* Mn4OsRh2Ga (space group Pmm2): ML-r2SCAN formation energy -0.33 eV per atom
* CsAgSiTe3 (space group Cmcm), (010) surface: ML-r2SCAN specific surface energy 0.14 J m⁻²
* tetragonal BaPdTl3 (space group I4mm, #107): ML-r2SCAN predicted bandgap energy 0.00 eV
* tetragonal In (110)/hexagonal LaSeF (0001) interface: ML-r2SCAN+rVV10 (remark: this method failed a lab check) ideal work of separation 0.58 J m⁻²